At the ML-r²SCAN level, Pd2Au3Sn2 (space group C2/m, no. 12) shows a Debye velocity of 1.42 km/s.